Estimated by a model fitted to DFT

P4/mmm FePd(001) on Pm-3m ThTe(111) / ML-estimated r2SCAN+rVV10 / work per unit area to separate the interface into two free surfaces 3.3 J/m²
TiSi₂(010) (Cmcm)/KCl(100) interface / ML-estimated r2SCAN+rVV10 (remark: this method failed a lab check: work of separation) / work per unit area to separate the interface into two free surfaces 0.4 J/m²
PtSi(011)/Ti₃Al(202̄1) interface / ML-estimated r2SCAN+rVV10 / work per unit area to separate the interface into two free surfaces 3.5 J/m²
Sr₂ZnN₂(110)/Sr₄P₂O(001) interface / ML-estimated r2SCAN+rVV10 / work per unit area to separate the interface into two free surfaces 1.1 J/m²
R-3c Al2O3(01-12) on Fm-3m RbCl(110) / ML-estimated r2SCAN+rVV10 / work per unit area to separate the interface into two free surfaces 0.5 J/m²
tetragonal YSi₂(103)/P(010) interface / ML-estimated r2SCAN+rVV10 (remark: this method failed a lab check: work of separation) / work per unit area to separate the interface into two free surfaces 0.5 J/m²
ZrGe₂(001)/TiN(100) interface / ML-estimated r2SCAN+rVV10 / work per unit area to separate the interface into two free surfaces 1.4 J/m²
YGe(001)/Mg(0001) interface / ML-estimated r2SCAN+rVV10 / work per unit area to separate the interface into two free surfaces 1.4 J/m²
RbTmO₂(0001)/RbTmS₂(0001) interface / ML-estimated r2SCAN+rVV10 / work per unit area to separate the interface into two free surfaces 0.6 J/m²
Pb(100)/Ta₃B₂(111) interface / ML-estimated r2SCAN+rVV10 / work per unit area to separate the interface into two free surfaces 2.3 J/m²
I4/mcm Ta2B(001) on Fd-3m ZnGa2O4(100) / ML-estimated r2SCAN+rVV10 (remark: this method failed a lab check: work of separation) / work per unit area to separate the interface into two free surfaces 4.3 J/m²
Cu₃Au(111) deposited on TiSi-terminated Ti₅Si₃(101̄1) / ML-estimated r2SCAN+rVV10 (remark: this method has passed no lab check, and failed one on pairs that react) / reversible work per unit area to separate the interface into two free surfaces 3.1 J/m²
Pd(111) on Mo2N(101) (anti-anatase structure) / ML-estimated r2SCAN+rVV10 (remark: this method has passed no lab check, and failed one on pairs that react) / reversible work per unit area to separate the interface into two free surfaces 3.7 J/m²
Ir₂Si(001)/Ni₃Sn₄(001) interface / ML-estimated r2SCAN+rVV10 / work per unit area to separate the interface into two free surfaces 2.8 J/m²
Mo₃Ga(100)/NiSi(011) interface / ML-estimated r2SCAN+rVV10 / work per unit area to separate the interface into two free surfaces 4.1 J/m²
Sr(001) deposited on HfN(110) / ML-estimated r2SCAN+rVV10 (remark: this method has passed no lab check, and failed one on pairs that react) / reversible work per unit area to separate the interface into two free surfaces 2.2 J/m²
Sr₂Ge(001)/cubic ZnS(100) interface / ML-estimated r2SCAN+rVV10 / work per unit area to separate the interface into two free surfaces 1.5 J/m²
Sc(0001) deposited on CaCO₃(101̄4) / ML-estimated r2SCAN+rVV10 (remark: this method failed a lab check: a work of adhesion's change between two substrates) / reversible work per unit area to separate the interface into two free surfaces 1.1 J/m²
Bi(011̄2)/B(101̄1) interface / ML-estimated r2SCAN+rVV10 (remark: this method failed a lab check: work of separation) / work per unit area to separate the interface into two free surfaces 1.8 J/m²
YSi(001)/GaAs(110) interface / ML-estimated r2SCAN+rVV10 (remark: this method failed a lab check: work of separation) / work per unit area to separate the interface into two free surfaces 1.1 J/m²
Mo₃Te₄(011̄2)/Nb₅N₆(101̄2) interface / ML-estimated r2SCAN+rVV10 / work per unit area to separate the interface into two free surfaces 1.1 J/m²
Cmcm ScGe(111) on Fm-3m YSb(100) / ML-estimated r2SCAN+rVV10 / work per unit area to separate the interface into two free surfaces 1.3 J/m²
TaSe₃(001)/Ag₂O(100) interface / ML-estimated r2SCAN+rVV10 (remark: this method failed a lab check: work of separation) / work per unit area to separate the interface into two free surfaces 0.9 J/m²
Im-3m Mo(110) on P21/c Ba2TiO4(010) / ML-estimated r2SCAN+rVV10 (remark: this method failed a lab check: work of separation) / work per unit area to separate the interface into two free surfaces 0.7 J/m²
P6/mmm VB2(10-12) on Immm Li2PdO2(011) / ML-estimated r2SCAN+rVV10 (remark: this method failed a lab check: work of separation) / work per unit area to separate the interface into two free surfaces 2.1 J/m²
TiSe(101̄0)/RuAl₂(101) interface / ML-estimated r2SCAN+rVV10 (remark: this method failed a lab check: work of separation) / work per unit area to separate the interface into two free surfaces 1.8 J/m²
Ta₂Se(001)/MgIn₂S₄(100) interface / ML-estimated r2SCAN+rVV10 (remark: this method failed a lab check: work of separation) / work per unit area to separate the interface into two free surfaces 0.3 J/m²
CoGe(110)/LuPd(110) interface / ML-estimated r2SCAN+rVV10 / work per unit area to separate the interface into two free surfaces 2.9 J/m²
F-43m BeTe(100) on Fm-3m SrO(100) / ML-estimated r2SCAN+rVV10 / work per unit area to separate the interface into two free surfaces 1.2 J/m²
Ta₂N(101̄0)/CaPtO₃(110) interface / ML-estimated r2SCAN+rVV10 (remark: this method failed a lab check: work of separation) / work per unit area to separate the interface into two free surfaces 5 J/m²
RbLuO₂(101̄4)/YOF(0001) interface / ML-estimated r2SCAN+rVV10 / work per unit area to separate the interface into two free surfaces 0.5 J/m²
BeSe(110)/RbLuSe₂(101̄4) interface / ML-estimated r2SCAN+rVV10 / work per unit area to separate the interface into two free surfaces 0.4 J/m²